Estimated by a model fitted to DFT

With surrogate r²SCAN+rVV10, we obtain for Fe (110) on a Nb3Au (100) substrate an ideal work of separation of 4.31 J/m2.

Calculations on AuZn (100) on a SiTe2 (0001) substrate with surrogate r²SCAN+rVV10 yield an ideal work of separation of 1.29 J/m2.

With surrogate r²SCAN+rVV10, we obtain for TiSi (210) on a δ-NbN (100) substrate an ideal work of separation of 1.9 J/m2.

Calculations on Fm-3m K2S(110) on C2/c BiVO4(010) with surrogate r²SCAN+rVV10 yield an ideal work of separation of 0.74 J/m2.